Machine-learning estimates, not calculations

ML-r²SCAN+rVV10 run on film of cubic ThN (111) on tetragonal ZnF2 (101) (remark: this method failed a lab check: work of separation) finished: work of separation per unit area = 3.32 J/m^2
ML-r²SCAN+rVV10 run on Fm-3m CoSi2(110) on P-3m1 ZrS2(0001) (remark: this method failed a lab check: work of separation) finished: work of separation per unit area = 0.66 J/m^2